{"formula": "HfCuGeAs", "sg": "P4/nmm", "case": "(112) surface", "xc": "ML-r2SCAN", "work function Φ [eV]": 4.5}
{"formula": "O5SrTeTi", "sg": "P21/c", "case": "neutral vacant oxygen site, O-rich", "xc": "ML-r2SCAN", "formation enthalpy [eV]": 3.2}
{"formula": "Ti3Rh/a-ZrO2 interface", "xc": "ML-r2SCAN", "remark": "a learned potential made the glass", "unrelaxed interfacial separation energy per unit area [J/m2]": 4.2}
{"formula": "crystalline WZnC2/a-HfO2 interface, with 7 interfacial O atoms per nm²", "xc": "ML-r2SCAN", "remark": "a learned potential made the glass; this method failed a lab check", "effective metal work function [eV]": 4.3}
{"formula": "Fm-3m NaBr (100)/Pmc21 AlGaN2 (010) [wurtzite (10-10)]", "xc": "ML-r2SCAN+rVV10", "remark": "this method failed a lab check", "interface separation energy [J/m2]": 0.6}
{"formula": "CaCuGa", "sg": "Pnma", "xc": "ML-r2SCAN", "unscreened plasma frequency [eV]": 3.9}
{"formula": "Ba3Ca2Si4Sr3", "sg": "Ibam", "case": "(101) surface plane", "xc": "ML-r2SCAN", "surface energy [J/m2]": 0.6}
{"formula": "Pm-3m NiAl (110)/F-43m LuNiSb (110) contact", "xc": "ML-r2SCAN+rVV10 with HSE06 band edges", "remark": "this method failed a lab check", "n-type barrier height [eV]": 0.1}
{"formula": "Bi (0001)/lithium niobate-structured LiTaO3 (10−10) interface", "xc": "ML-r2SCAN+rVV10 with HSE06 band edges", "n-type barrier height [eV]": 1.6}
{"formula": "As3Be6F2I5Ta", "sg": "P-1", "xc": "ML-HSE06 with spin-orbit coupling", "predicted E_gap [eV]": 1.3}
{"formula": "SeY2Zn2", "sg": "R-3m", "xc": "ML-r2SCAN", "modulus of elasticity in shear [GPa]": 39}
{"formula": "NdNiSi2", "sg": "Cmcm", "xc": "ML-r2SCAN", "modulus of elasticity in shear [GPa]": 76}
{"formula": "Zn4MnSe5", "sg": "R3m", "xc": "ML-r2SCAN", "static k value": 9}
{"formula": "NiO2Ra", "sg": "Cmcm", "case": "migration of the radium vacancy, ion charge: 2, path: the easiest", "xc": "ML-r2SCAN+U on a learned potential's paths", "activation barrier for hopping [eV]": 1.6}
{"formula": "RuB2 on AlN(000-1)", "xc": "ML-r2SCAN", "interfacial energy σ [J/m2]": 2.3}
{"formula": "Ru (0001)/Ca-terminated orthorhombic perovskite-structured CaTiO3 (010) interface", "xc": "ML-r2SCAN+rVV10", "remark": "this method failed a lab check", "work of interfacial separation per unit area [J/m2]": 1.1}